These calculated values have been blurred a little, so none is exact

Calculations on a pair made of a Cu interstitial defect and a S-for-O substitution (Cu_i–S_O) in baddeleyite-type HfO2 with approximate HSE06 (remark: S_O–Cu_i(+6) may not be converged; a level of S_O–Cu_i may be missing) yield a transition level (4+/6+) below Ec of 4.59 eV.

Calculations on F on O's site next to Hf on Al's site in alpha-Al2O3 [R-3c] with approximate HSE06 yield a double donor level (1+/2+) below Ec of 1.74 eV.